These calculated values have been blurred a little, so none is exact

- 4H-SiC in P63mc, N on C's site next to O on C's site: approximate DFT-HSE06 binding energy Eb for Fermi energy at the valence band edge (> 0 is attractive) -0.89 eV
- α-quartz SiO2 in P3221, S on O's site next to a vacancy of O: approximate DFT-HSE06 binding energy Eb for Fermi energy at mid-gap (> 0 is attractive) 0.42 eV
- monoclinic HfO2 in P2_1/c, Lu substituting for Hf next to Ti substituting for Hf (Lu_{Hf}–Ti_{Hf}): approximate DFT-HSE06 binding energy Eb for Lu_{Hf}′ + Ti_{Hf}′′ → (Lu_{Hf}–Ti_{Hf})′′′ (> 0 is attractive) -0.53 eV
- diamond cubic Si in Fd-3m, Te on Si's site next to interstitial Si: approximate DFT-HSE06 (remark: the host may rearrange around Te_Si–Si_i(0)) binding energy Eb for Te_{Si}× + Si_{i}× → (Te_{Si}–Si_{i})× (> 0 is attractive) 2.11 eV
- c-In2O3, Zn substituting for In next to Zr substituting for In (Zn_{In}–Zr_{In}): approximate DFT-HSE06 binding energy Eb for Fermi energy at mid-gap (> 0 is attractive) 0.45 eV
- BN in F-43m, C on B's site next to C on N's site: approximate DFT-HSE06 binding energy Eb for C_{B}• + C_{N}′ → (C_{B}–C_{N})× (> 0 is attractive) 1.71 eV
- cassiterite (SnO2), Al substituting for Sn next to F substituting for O (Al_{Sn}–F_{O}): approximate DFT-HSE06 binding energy Eb for Al_{Sn}′ + F_{O}• → (Al_{Sn}–F_{O})× (> 0 is attractive) 1.32 eV
- θ-Al2O3 in C2/m, Ga on Al's site next to a vacancy of Al: approximate DFT-HSE06 binding energy Eb for neutral pair from neutral constituents (> 0 is attractive) 0.27 eV
- β-Ga2O3 in C2/m, F on O's site next to N on O's site: approximate DFT-HSE06 binding energy Eb for F_{O}• + N_{O}• → (F_{O}–N_{O})•• (> 0 is attractive) -0.68 eV
- rhombohedral LaAlO3, Ca substituting for La next to a vacant Al site (Ca_{La}–Va_{Al}): approximate DFT-HSE06 (remark: the host may rearrange around Ca_La–v_Al(0)) binding energy Eb for neutral pair from neutral constituents (> 0 is attractive) 1.89 eV